Learned estimates of DFT results (not simulated directly):

Q: What does ML-r2SCAN with HSE06's shift give for melt-quenched amorphous (Y2O3)0.429(ZrO2)0.5(TiO2)0.071 (remark: a learned potential made the glass; this method failed a lab check)?
A: The predicted Tauc bandgap Eg is 4.81 eV.